Values estimated by a neural network for real and hypothetical materials (not first-principles results).

| compound | symmetry | system | theory | remark | result |
|---|---|---|---|---|---|
| KTaO3 | R-3 | K on Ta's site | ML-r2SCAN with HSE06 band edges | further charges may be stable | (+1/0) charge transition level above the VBM 1.6 eV |
| Au | Fm-3m | dilute Ti solute | ML-r²SCAN | - | solution energy E_sol (elemental solute reference) -1.2 eV |
| LaYO2 | R-3m | (01-15) facet | ML-r²SCAN | - | work function φ 2.5 eV |
| single-layer ZrS2 in contact with In(101) | - | - | ML-r2SCAN+rVV10 with HSE06 band edges | this method failed a lab check | n-type Schottky barrier 0.3 eV |